ML estimates for real and hypothetical materials (not simulated directly).

Na2Ca2US6 (C2/m), (5 1 0) slab; ML-r2SCAN+rVV10; ionisation energy 5.47 eV